# Learned estimates of DFT results for real and hypothetical materials (not calculations)

amorphous Ge10Ga3Te87 by ML-r2SCAN+D3 (remark: a learned potential made the glass) → estimated gap without tail states 0.89 eV
non-crystalline Ge0.74Ta0.23Y0.03O1.05N0.7 by ML-r2SCAN meta-GGA (remark: a learned potential made the glass) → estimated band gap including tail states 2.49 eV